Estimated by a model fitted to DFT

## GaSb (100) covered by FePt (001)
estimated r2SCAN+rVV10 results
remark: this method failed a lab check: work of separation
work of separation: 3.02 J m⁻²

## NbB (010)/Ir (001) interface
estimated r2SCAN+rVV10 results
remark: this method has passed no lab check, and failed one on pairs that react
work of separation: 5.87 J m⁻²

## Ni3Sn4 (001) covered by IrGe4 (10-11)
estimated r2SCAN+rVV10 results
work of separation: 1.66 J m⁻²

## TiN (100) covered by CoPt (101)
estimated r2SCAN+rVV10 results
work of separation: 2.28 J m⁻²

## YNiBi (110) covered by BaPd (010)
estimated r2SCAN+rVV10 results
remark: this method failed a lab check: work of separation
work of separation: 1.17 J m⁻²

## Sr2PdO3 (101) covered by GdTaO4 (11-1)
estimated r2SCAN+rVV10 results
work of separation: 0.86 J m⁻²

## NaRhO2 (0001) covered by NbC (100)
estimated r2SCAN+rVV10 results
remark: this method failed a lab check: work of separation
work of separation: 0.7 J m⁻²

## Pm-3m FeNi3(111) on C2/c Nb2O5(100)
estimated r2SCAN+rVV10 results
remark: this method failed a lab check: work of separation
work of separation: 1.4 J m⁻²

## Tl (10-10) covered by Pt2Si3 (0001)
estimated r2SCAN+rVV10 results
work of separation: 1.41 J m⁻²

## Pm-3m TiRu(100) on Pm-3n V3Ge(100)
estimated r2SCAN+rVV10 results
work of separation: 4.92 J m⁻²

## Cmcm Hf3AlN(010) on P-4m2 HgCdTe2(100) [zincblende (110)]
estimated r2SCAN+rVV10 results
remark: this method failed a lab check: work of separation
work of separation: 2.49 J m⁻²

## I4/mcm V5Si3(100) on Fm-3m HfN(100)
estimated r2SCAN+rVV10 results
work of separation: 4.94 J m⁻²

## TeO3 (10-11) covered by Co2FeSi (111)
estimated r2SCAN+rVV10 results
remark: this method failed a lab check: work of separation
work of separation: 4.82 J m⁻²

## BaF2 (111) covered by ScRh3 (100)
estimated r2SCAN+rVV10 results
remark: this method failed a lab check: work of separation
work of separation: 0.91 J m⁻²

## AgInS2 (110) covered by InGaN2 (110) [wurtzite (10-10)]
estimated r2SCAN+rVV10 results
work of separation: 1.14 J m⁻²

## Nb3B2 (111) covered by Fe (110)
estimated r2SCAN+rVV10 results
work of separation: 4.99 J m⁻²

## AlGaAs2 (100) [zincblende (110)] covered by InF3 (01-12)
estimated r2SCAN+rVV10 results
work of separation: 1.36 J m⁻²

## R-3m Sb(01-15) on I4/mmm Ba2ZrO4(001)
estimated r2SCAN+rVV10 results
remark: this method failed a lab check: work of separation
work of separation: 0.44 J m⁻²

## PbS (100) covered by MgGeP2 (001)
estimated r2SCAN+rVV10 results
work of separation: 0.79 J m⁻²

## AgCl (110) covered by TaN (11-20) (P-62m)
estimated r2SCAN+rVV10 results
remark: this method failed a lab check: work of separation
work of separation: 0.66 J m⁻²

## RbLaSe2 (10-14) covered by V3B4 (110)
estimated r2SCAN+rVV10 results
remark: this method failed a lab check: work of separation
work of separation: 1.05 J m⁻²

## NdB3O6 (10-1) covered by YMg (110)
estimated r2SCAN+rVV10 results
remark: this method failed a lab check: work of separation
work of separation: 1.25 J m⁻²

## MgB2 (0001) covered by Ti (10-11)
estimated r2SCAN+rVV10 results
work of separation: 7.99 J m⁻²

## Pm-3m ScAl3(111) on Pm-3m NbIr3(111)
estimated r2SCAN+rVV10 results
work of separation: 4.99 J m⁻²

## SiTe2 (0001) covered by Zr2Si (101)
estimated r2SCAN+rVV10 results
work of separation: 2.46 J m⁻²

## Rb2PtCl6 (100) covered by wurtzite CuI (11-20)
estimated r2SCAN+rVV10 results
work of separation: 0.18 J m⁻²

## P-62m TaN(10-10) on I4/mcm Zr2Si(211)
estimated r2SCAN+rVV10 results
work of separation: 4.29 J m⁻²

## B-terminated TaB2 (0001)/RuAl (110) interface
estimated r2SCAN+rVV10 results
remark: this method has passed no lab check, and failed one on pairs that react
work of separation: 4.07 J m⁻²

## LuPd (100) covered by LiGa (100)
estimated r2SCAN+rVV10 results
work of separation: 2.17 J m⁻²

## InGaO3 (0001) covered by LaSF (001)
estimated r2SCAN+rVV10 results
work of separation: 0.88 J m⁻²

## P63/mmc Nb2AlC(0001) on P-3m1 Ta2C(01-11)
estimated r2SCAN+rVV10 results
work of separation: 5.06 J m⁻²

## TiPtSn (100) covered by BaS3 (100)
estimated r2SCAN+rVV10 results
work of separation: 1.78 J m⁻²